However they are worded, all statements below give machine-learned estimates of the named method's results, not calculations or measurements. Some random noise has been added.

Surrogate HSE06 | the nearest-neighbour configuration of an extra B atom between lattice sites and Pt substituting for Ga in zinc-blende GaAs (remark: all defects neutral) | binding energy | 2.0 eV
Checked the surrogate r2SCAN interfacial segregation energy (energy at the preferred interface site, taking the semiconductor interior as zero) for the N_Si substitutional defect sitting between the Ba (bcc) film and the Si(001) surface (remark: an idealized interface) and got about -2.08 eV.
Q: What is the surrogate HSE06 defect binding energy (pair and separate parts all uncharged, positive means bound) for bulk hexagonal BN containing the H interstitial and the Mn_B substitutional defect as nearest neighbours? A: 1.50 eV.
Modelling the Ni_i defect attached to a dopant-vacancy complex of composition C3V in Si (remark: all defects neutral) with surrogate HSE06, one finds that the interstitial trapping energy is about 2.1 eV.
System: the Ta interstitial at the Ge(110) face beneath a layer of Hf3Ge2 (remark: an idealized interface); functional: surrogate r2SCAN; interfacial segregation energy: about -3.2 eV.
For reference, the surrogate HSE06 cluster binding energy (isolated neutral vacancy and dopants minus the neutral cluster) for a single BP3V defect in Ge (Fd-3m) is 4.3 eV.
System: the 1NN complex of the Au_La substitutional defect with one Ru atom in an interstitial position in hexagonal La2O3; functional: surrogate HSE06; defect binding energy (pair and separate parts all uncharged, positive means bound): 4.7 eV.
Applied to a complex of one Y atom in place of a host Ge atom and Mg substituting for Ge at nearest-neighbour separation in germanium, surrogate HSE06 gives the binding energy (cost of moving the two defects far apart, all species neutral) as 2.1 eV.
We report the surrogate HSE06 binding energy of the added interstitial for a vacancy whose nearest neighbours include four C in Ge with the Ta_i defect attached (remark: all defects neutral) as 5.9 eV.
When Cl occupying one Si site in the first coordination shell of one Co atom in an interstitial position in silicon (remark: all defects neutral) is treated with surrogate HSE06, the defect-pair binding energy is 2.0 eV.
At the surrogate HSE06 level, the neutral complex binding energy for one Zr atom in an interstitial position paired with one W atom in place of a host Al atom at nearest-neighbour distance in LaAlO3 (R-3c) is 1.14 eV.
Density functional theory with surrogate r2SCAN puts the interfacial dopant segregation energy for Be on a host lattice site at the boundary between Si(111) and a film of Ti3Ga (remark: an idealized interface) at -1.8 eV.
With the surrogate r2SCAN functional, the solute segregation energy (energy with the dopant at its preferred interface site less that with it in the semiconductor) for Se occupying one Si site at the junction of amorphous In0.8Nb0.2O1.7 and Si(001) (remark: an idealized interface; a learned potential made the glass) works out to -1.8 eV.
Within the surrogate r2SCAN approximation, the segregation energy per dopant atom for interstitial Zr where Ir2Si meets Si(111) (remark: an idealized interface) takes the value -3.7 eV.
Modelling the Ga(010)/ZrC(001) (rock salt structure) interface with S at a coverage of 0.44 ML (remark: not checked against measurements) with surrogate r2SCAN, one finds that the work of separation is 0.98 J/m2.
Surrogate r2SCAN dopant segregation energy (positive if the dopant prefers the semiconductor interior to every interface site) for an interface between amorphous Sc0.9Si0.1O1.55 and Ge(001) containing an interstitial Mn atom (remark: an idealized interface; a learned potential made the glass): -1.2 eV.
For Cu(001)/pseudobrookite-type Ta3N5(110) with S at a coverage of 2/3 ML between film and substrate (remark: this method failed its lab check), surrogate r2SCAN+rVV10 gives the relaxed work of separation (impurity left on the energetically preferred surface) as 0.6 J/m2.
